A fitted model's guesses for materials that may not exist (not first-principles results).

[ML-r2SCAN+rVV10] Ir(001) on Ti-ended Ti3SiC2(0001) (312 MAX structure) (remark: this method failed a lab check): W_sep = 6.54 J/m2
[ML-HSE06 with spin–orbit coupling] In0.5Al0.1875Ga0.3125As/GaSb0.875As0.125 heterostructure on a (001) Al0.375Ga0.625Sb substrate (remark: this method failed a lab check): CBM of GaAs0.125Sb0.875 relative to In0.5Al0.1875Ga0.3125As = 0.45 eV
[ML-DFT-r2SCAN] Cr2CuO14Te2Y2 (P-1), v_O^0 defect, O-rich: E_form = 2.44 eV
[ML-r2SCAN+rVV10] CoGeS3 (Cc), v_S^0 defect, S-rich: E_form = 1.64 eV
[ML-r2SCAN+rVV10 with HSE06 band edges] single-layer WSSe (S side down) contacted by Tl (0001) (remark: this method failed a lab check): φ_Bn = 0.21 eV
[ML-DFT-r2SCAN] Yb2Pr2CrGaSn8 (Cmcm): formation energy from the elements = -0.53 eV per atom
[ML-DFT-r2SCAN] ordered Mg0.5Hg0.5S (I-42d): formation energy from the elements = -0.94 eV per atom
[ML-DFT-r2SCAN] CuO4Tm2 (Cmcm): shear elastic modulus = 68 GPa